compound; space group; functional; shear modulus [GPa]
Mg2ZrIr2; Cmmm; ML-r2SCAN; 56
Ti12Cu8NiPt3; Pm; ML-r2SCAN; 52